Surrogate-model predictions for known or invented materials (not simulated directly):

Hf₂TaRe₃ (P4₃32)
functional: ML-r2SCAN meta-GGA
plasma frequency: 3.33 eV